Estimated by a model fitted to DFT

1. hexagonal La2O3 (space group P-3m1), one Co atom in an interstitial position adjacent to an empty O lattice site: surrogate HSE06 (remark: shallow levels aren't counted) depth of the +3/+2 level below the CBM 1.74 eV
2. monoclinic HfO2, As on the Hf site next to Lu at a Hf site: estimated HSE06 (remark: shallow levels aren't counted) 0/-2 transition level relative to the CBM (downward) 2.19 eV
3. hafnon, HfSiO4, Re on Hf's site next to W on Si's site: surrogate HSE06 (remark: shallow levels aren't counted) CBM-referenced depth of ε(-2/-3) 0.96 eV
4. wurtzite GaN, nearest-neighbour pair of interstitial Ni and Cu occupying one Ga site: ML-predicted HSE06 (remark: shallow levels aren't counted) ε(+1/0) measured down from the conduction band edge 2.61 eV